Machine-learning estimates, not calculations

Q: What does surrogate HSE06 give for Y on Hf's site next to interstitial O in HfO2 (space group Pca21)?
A: The complex binding energy (Y_{Hf}⁻ + O_{i}⁰ → (Y_{Hf}–O_{i})⁻, energy released on pairing) is 0.3 eV.

Q: What does estimated HSE06 give for the chlorine-fluorine pair (ClC–FC) in 4H-SiC (space group P63mc, No. 186)?
A: The complex binding energy (Cl_{C}⁻ + F_{C}⁺ → (Cl_{C}–F_{C})⁰, energy released on pairing) is 1.86 eV.

Q: What does estimated HSE06 give for the arsenic-chlorine pair (AsAl–ClO) in corundum (Al2O3)?
A: The complex binding energy (As_{Al}²⁻ + Cl_{O}⁻ → (As_{Al}–Cl_{O})³⁻, energy released on pairing) is 2.22 eV.